# Approximate values from a learned model for known or invented materials (not calculations)

ML-PBEsol gives SrGa6AgPd5Pt2 (I4mm) a room-temperature resistivity of 19 μΩ-cm.

ML-PBEsol predicts that ZnAuRhMg (Pmmm, #47) has a room-temperature resistivity of 6 μΩ-cm.

ML-r2SCAN predicts that Nb6AlNi2Sn2Sb2 (P-4m2) has a room-temperature resistivity of 74 μΩ-cm.

ML-PBEsol predicts that Co<sub>2</sub>CaGe<sub>2</sub> (P4<sub>3</sub>32, #212) has a room-temperature resistivity of 27 μΩ-cm.

ML-r2SCAN gives Ni<sub>3</sub>MgB<sub>2</sub> (P6<sub>2</sub>22, #180) a room-temperature resistivity of 34 μΩ-cm.

ML-r2SCAN gives Hf3AsPt2Se3 (P-6m2) a room-temperature resistivity of 92 μΩ-cm.

ML-r2SCAN gives AlGa<sub>4</sub>IrY (P4/mmm, #123) a room-temperature resistivity of 18 μΩ-cm.

ML-r2SCAN predicts that TiZrSi (Fmmm, #69) has a room-temperature resistivity of 28 μΩ-cm.